Learned estimates of DFT results for possibly hypothetical materials (not calculations).

When AgPt(SeO₄)₂ in C2/m is calculated with ML-r²SCAN, the effective mass of electrons is 1.46 m_e.
We ran ML-r²SCAN+U on CaFeO(PO4) in Pnma and found that its effective mass of electrons is 13.6 m_e.
We ran ML-r²SCAN+rVV10 on Rb2MgTe2 in Ibam and found that its effective mass of electrons is 0.254 m_e.
When Cs₇Ac₃Tl₆Cu₂Br₂₄ in P1 is calculated with ML-r²SCAN+rVV10, the effective mass of electrons is 1.41 m_e.